Surrogate-model predictions

A nearest-neighbor pair of Cu in place of one Al atom and Cd replacing a La atom in rhombohedral LaAlO3 was studied in estimated HSE06 (remark: shallow levels aren't counted), where its ε(-1/-2) referenced to the valence band edge equals 1.37 eV.
Within estimated HSE06, the O-on-P substitution immediately neighbouring one Hf atom in place of a host In atom in zinc-blende InP (remark: shallow levels aren't counted) is found to have a transition level above valence band (+2/+1) of 0.77 eV.
Within surrogate HSE06, a nearest-neighbor pair of a Cr interstitial and La in place of one Zr atom in ZrSiO4 (I41/amd) (remark: shallow levels aren't counted) is found to have a transition level above valence band (0/-1) of 4.95 eV.
Within estimated HSE06, the nearest-neighbour configuration of the K-on-Zr substitution and substitutional O on the Zr site in monoclinic ZrO2 (remark: shallow levels aren't counted) is found to have a -2/-3 thermodynamic level (from VBM) of 2.08 eV.
Within surrogate HSE06, As on Zr's site next to Se on O's site in HfZrO4 (Pc) (an ordered alloy) (remark: shallow levels aren't counted) is found to have a thermodynamic -1/-3 level above the valence band of 4.74 eV.
Within ML-predicted HSE06, an extra Be atom between lattice sites as a nearest neighbour of the Ca_Al substitutional defect in alpha-Al2O3 (R-3c) (remark: shallow levels aren't counted) is found to have a ε(+2/+1) referenced to the valence band edge of 0.28 eV.
A single Be atom replacing Mo with Cl occupying one S site as its nearest neighbour in 2H-MoS2 (P63/mmc) was studied in surrogate HSE06 (remark: shallow levels aren't counted), where its (-1/-2) level measured from the valence band maximum equals 0.87 eV.
The complex formed by an interstitial Cr atom and an interstitial vanadium atom in zinc blende Si0.5Ge0.5 (F-43m, no. 216) (ordered alloy structure) was studied in estimated HSE06 (remark: shallow levels aren't counted), where its transition level above valence band (+2/+1) equals 0.29 eV.
Within surrogate HSE06, the Fe_Si-Nb_Si pair in alpha-quartz SiO2 (P3221) (remark: shallow levels aren't counted) is found to have a transition level above valence band (-1/-2) of 6.9 eV.
The Mg_C-O_C pair in 4H-SiC was studied in ML-estimated HSE06 (remark: shallow levels aren't counted), where its transition level above valence band (+2/+1) equals 0.79 eV.
An extra F atom between lattice sites and a single N vacancy on neighbouring sites in wurtzite GaN was studied in ML-HSE06 (remark: shallow levels aren't counted), where its +2/0 level, VBM-referenced equals 1.19 eV.
Within surrogate HSE06, a complex of As replacing a Ti atom and Re in place of one Ti atom in tetragonal SrTiO3 (remark: shallow levels aren't counted) is found to have a +3/+2 thermodynamic level (from VBM) of 2.56 eV.
Within estimated HSE06, the Ga vacancy paired with an O interstitial in zinc-blende GaP (remark: shallow levels aren't counted) is found to have a ε(-1/-2) referenced to the valence band edge of 1.21 eV.
Within ML-hybrid DFT (HSE06), a complex of a vanadium interstitial defect and a Ca atom occupying a Sc lattice site in cubic O3Sc2 (remark: shallow levels aren't counted) is found to have a donor level (+1/0) above Ev of 3.82 eV.
Within ML-estimated HSE06, F in place of one O atom next to S substituting for O in orthorhombic Si2N2O (remark: shallow levels aren't counted) is found to have a location of ε(+1/-1) above the valence band edge of 3.78 eV.
The Al_Si-Na_Si pair in beta-Si3N4 (P63/m) was studied in estimated HSE06 (remark: shallow levels aren't counted), where its thermodynamic charge transition level (+1/0) from the valence band equals 0.29 eV.
Ge on Ga's site next to interstitial Fe in InGaZnO4 (P2/m) (an ordered alloy) was studied in surrogate HSE06 (remark: shallow levels aren't counted), where its energy of the +3/+2 transition above the valence band top equals 1.3 eV.
Within ML-predicted HSE06, Ga replacing a W atom next to interstitial Cu in bulk 2H-WSe2 (remark: shallow levels aren't counted) is found to have a -1/-2 thermodynamic level (from VBM) of 0.71 eV.
Within ML-estimated HSE06, a complex of a vacancy on the Al site and a Cl interstitial in wurtzite AlN (remark: shallow levels aren't counted) is found to have a -1/-2 charge-state transition energy above the VBM of 2.57 eV.
Ge on B's site next to a vacancy of N in bulk hexagonal BN was studied in ML-estimated HSE06 (remark: shallow levels aren't counted), where its transition level above valence band (+2/+1) equals 0.91 eV.
C on O's site next to Ca on Sn's site in rutile SnO2 was studied in surrogate HSE06 (remark: shallow levels aren't counted), where its ε(+2/0) above the valence band maximum equals 2.45 eV.
Within surrogate HSE06, a nearest-neighbor pair of a Li atom at an interstitial site and N replacing a Si atom in c-Si (remark: shallow levels aren't counted) is found to have a thermodynamic +1/0 level above the valence band of 0.01 eV.
Within ML-predicted HSE06, Al at a Zn site next to an O interstitial in zinc-blende ZnS (remark: shallow levels aren't counted) is found to have a (+1/-1) level measured from the valence band maximum of 1.46 eV.
Ca on Cu's site next to Mg on Cu's site in Cu2O (Pn-3m) was studied in ML-predicted HSE06 (remark: shallow levels aren't counted), where its thermodynamic charge transition level (+2/0) from the valence band equals 1.2 eV.